Provenance: each value below was estimated by a machine-learned model emulating the named method, and none was calculated or measured. Some random noise has been added.

Next is the Si-on-S substitution and Sc at a site normally held by Mo side by side in single-layer MoS2, where ML-predicted DFT-HSE06 puts the association energy (energy released on pairing, with all species neutral) at about 0.8 eV.
Q: What is the ML-predicted DFT-HSE06 binding energy Eb for neutral pair from neutral constituents (isolated defects minus complex) for the Bi_N–F_i pair in h-boron nitride? A: about 1.5 eV.
The binding energy (positive if they attract) (between neutral defects) for the Pt-N pair (Pt_C–N_i) in cubic diamond (carbon), according to ML-predicted DFT-HSE06, is 2.57 eV.
In the ML-predicted DFT-HSE06 description of a pair made of a Cl interstitial and Ca at the Si position in orthorhombic Si2N2O (No. 36), the pair binding energy for neutral defects (positive means attraction) is 2.3 eV.
If ML-predicted DFT-HSE06 is used for the gold–palladium complex (Auᵢ–Pdᵢ) in alpha-quartz silicon dioxide (P3₂21, trigonal), the resulting binding energy of the complex (energy cost of separating the pair) for neutral defects is 2.9 eV.
For reference, the ML-predicted DFT-HSE06 association energy (neutral defects, positive means attraction) for the (Nb_Zn–V_Zn) defect complex in wurtzite ZnO (P63mc, No. 186) is 4.75 eV.
For the binding energy Eb for neutral defects (energy released on pairing) for the Al–H complex (Al_Zn–H_O) in monoclinic indium gallium zinc oxide (P2/m, ordered alloy), the ML-predicted DFT-HSE06 value is about 0.5 eV.
For Ag on La's site next to interstitial Ni in hexagonal La2O3 (P-3m1), we find the ML-predicted DFT-HSE06 binding energy (positive if they attract) (between neutral defects) to be 4.97 eV.
According to ML-predicted DFT-HSE06, the Eb (> 0 is attractive) for neutral pair from neutral constituents for a Cr–Si defect pair (Cr_i–Si_In) in cubic indium sesquioxide equals about 0.49 eV.
System: interstitial Mo next to interstitial Pt in tetragonal SrTiO3 (I4/mcm); functional: ML-predicted DFT-HSE06; complex binding energy for neutral defects (isolated defects minus complex): about 0.80 eV.
ML-predicted DFT-HSE06 Eb for neutral pair from neutral constituents (energy cost of separating the pair) for the Cl-Mo pair (Clᵢ–Mo_Al) in theta-alumina: 2.9 eV.
For the pairing energy for neutral defects (positive if bound) of a complex of an indium atom occupying a cerium lattice site and interstitial vanadium in ceria (CeO2), ML-predicted DFT-HSE06 yields 2.4 eV.
Going by ML-predicted DFT-HSE06, the defect-pair binding energy for a complex of Sb occupying one Se site and Hf at a site normally held by Mo at nearest-neighbour separation in single-layer MoSe2 (remark: all defects neutral) should be 1.21 eV.
ML-predicted DFT-HSE06 | Mg substituting for Sr paired with the S interstitial (Mg_Sr–S_i) in tetragonal SrTiO3 (I4/mcm, No. 140) | binding energy (positive if they attract) (between neutral defects) | about 2.38 eV
